a-AlSrSiON (34.4 at.% Al, 8.3 at.% Sr, 3.2 at.% Si, 29.8 at.% O and 24.4 at.% N) by ML-r2SCAN+rVV10 (remark: a learned potential made the glass) → density 3.40 g/cm³